Machine-learning estimates, not calculations

With ML-predicted HSE06, we obtain for Zr substituting for Hf with a single K atom replacing Hf as its nearest neighbour in monoclinic HfO2 (remark: shallow levels aren't counted) a 0/-1 level relative to the VBM of 1.04 eV. With surrogate HSE06, we obtain for F on Si's site next to S on C's site in 4H-SiC in P63mc a binding energy of the neutral pair of 4.53 eV.